Calculated results with some random noise added

Q: What does approximate HSE06 give for the La$_\text{Hf}$–N$_\text{O}$ complex in monoclinic HfO$_{2}$ (remark: the host may rearrange around La_Hf–N_O(+3); La_Hf–N_O(+2) has rearranged away from the named sites; the host may rearrange around La_Hf–N_O(+2))?
A: The charge-state transition level (+3/+2) referenced to the VBM is 1.61 eV.

Q: What does approximate HSE06 give for the O$_\text{N}$–V$_\text{N}$ complex in AlN?
A: The charge-state transition level (0/-1) referenced to the VBM is 4.95 eV.

Task: estimate the approximate HSE06 result for the V$_\text{Ga}$ defect in GaN.
Answer: charge-state transition level (0/-1) referenced to the VBM 1.15 eV

Task: estimate the approximate HSE06 result for the P$_\text{Si}$–H$_\text{i}$ complex in Si.
Answer: charge-state transition level (+2/0) referenced to the VBM 0.23 eV